Rough figures, taken from calculations and perturbed at random

| formula | symmetry | system | functional | remark | result |
|---|---|---|---|---|---|
| hexagonal La2O3 | - | nitrogen–vacancy complex (N(O)–V(O)) | approximate HSE06 | the host may rearrange around N_O–v_O(+8); N_O–v_O(+8) may not be converged; N_O(+6) may not be converged; a level of N_O–v_O may be missing | association energy (isolated defects minus complex) for N(O)^6+ + V(O)^2+ -> (N(O)–V(O))^8+ -0.68 eV |
| HfO2 | #29 | nitrogen–strontium complex (N(O)–Sr(Hf)) | approximate HSE06 | - | association energy (isolated defects minus complex) for N(O)^3+ + Sr(Hf)^2- -> (N(O)–Sr(Hf))^1+ 1.53 eV |
| 4H-SiC | P63mc | C on Si's site next to interstitial O | approximate HSE06 | C_Si–O_i can rearrange into a lower defect | association energy (isolated defects minus complex) for Fermi energy at the conduction band edge -0.33 eV |
| rutile (TiO2) | - | aluminum–gallium complex (Al(Ti)–Ga(Ti)) | approximate HSE06 | sensitive to the host's soft mode | association energy (isolated defects minus complex) for Al(Ti)^1+ + Ga(Ti)^1- -> (Al(Ti)–Ga(Ti))^0 0.32 eV |
| wurtzite AlN | #186 | silicon–silicon complex (Si(Al)–Si(Al)) | approximate HSE06 | - | association energy (isolated defects minus complex) for Si(Al)^1+ + Si(Al)^1+ -> (Si(Al)–Si(Al))^2+ -0.9 eV |
| diamond-cubic Ge | #227 | aluminum–gallium complex (Al(Ge)–Ga(Ge)) | approximate HSE06 | Al_Ge–Ga_Ge(-1) may not be converged | association energy (isolated defects minus complex) for Al(Ge)^1- + Ga(Ge)^1- + h⁺ -> (Al(Ge)–Ga(Ge))^1- -0.46 eV |
| alpha-quartz SiO2 | #154 | aluminum–nitrogen complex (Al(Si)–N(O)) | approximate HSE06 | the host may rearrange around Al_Si–N_O(+2) | E_CBM - E(1+/2+) 6.65 eV |
| diamond cubic Si | - | indium–tin complex (In(Si)–Sn(Si)) | approximate HSE06 | - | E_CBM - E(1−/0) 0.41 eV |